Au8Al [I4/mmm] by ML-r²SCAN → ρ × λ (best axis) 9.9 ×10⁻¹⁶ Ω m²
Y2Pd6Nb [P-31m] by ML-r²SCAN → ε″ (interband, 1.25 eV) 22.7
FeRu4ZnSn2 [P4/mmm] by ML-r²SCAN → Fermi-level spin polarization -2 %
CaRh4Zn3 [P-4m2] by ML-r2SCAN+rVV10 → D_calc 8.96 g/cm³
DyIr2B2 [Fddd] by ML-r²SCAN → Poisson ratio (ν) 0.394
TlMnInCl6 [P312] by ML-r2SCAN+rVV10 → ab-plane hole mass 2.11 m_0
K3Y2SbF6 [R3] by ML-r2SCAN shifted to the HSE06 gap → lowest photon energy with direct absorption coefficient α_dir ≥ 1 μm⁻¹ 2.62 eV
SrAl2GaMg [Pm] by ML-r²SCAN → ε″ (interband, 0.75 eV) 21.5